Machine-learning estimates, not calculations

Crystal & Theory & W$_{sep}$ [J m⁻²] \\
\hline
ZnAl$_2$Se$_4$(001) grown on Sr$_3$Sn$_2$O$_7$(100) & surrogate r2SCAN+rVV10 & 1.1 \\